Output of a DFT surrogate for materials that may not exist (not simulated directly).

Ti₃Al₆Fe₂Ir₄Rh₃(101̄) surface in P2/m by ML-r2SCAN+rVV10 -> WF 4.51 eV
TcSi3 on amorphous Al2O3 by ML-DFT-r2SCAN (remark: a learned potential made the glass) -> ideal work of separation with unrelaxed surfaces 1.33 J/m^2
Sc-Pt-Au-In compound ScPtAuIn in F4̄3m by ML-DFT-r2SCAN -> predicted E_gap 0.00 eV
CrP₂ on a Si (100) substrate, with As segregated at the interface by ML-r2SCAN with HSE06 band edges (remark: this method failed a lab check) -> ΦBn 0.41 eV
molybdenum tantalum cobalt carbide (Mo₇Ta₈CoC₁₆) in P1̄, (102̄) surface plane by ML-DFT-r2SCAN -> WF 3.93 eV
monolayer PtTe2 on VS2 by ML-r2SCAN+rVV10 with HSE06 band edges (remark: this method failed a lab check) -> ΦBn 0.91 eV
amorphous Sc0.7Mg0.3O1.35 on Si by ML-r2SCAN with hybrid band edges (remark: a learned potential made the glass; this method failed a lab check) -> CBO (Sc₀.₇Mg₀.₃O₁.₃₅ minus Si) 1.71 eV
NiSnAsP in Cc by ML-r2SCAN+rVV10 -> compression modulus 92 GPa
calcium mercury cadmium fluoride (CaHgCdF₆) in P6̄ by ML-r2SCAN+rVV10 -> compression modulus 111 GPa
Cd4Se in P-421c, (210) surface by ML-DFT-r2SCAN -> surface energy σ 0.39 J/m^2
MgSeO₃·2H₂O in P2₁/c, neutral V_O center, O-rich by ML-DFT-r2SCAN -> formation energy E_f 2.96 eV
LiF (100) (Fm3̄m)/SiO₂ (101) (I4̄2d) interface by ML-r2SCAN+rVV10 (remark: this method failed a lab check) -> interfacial work of separation 1.20 J/m^2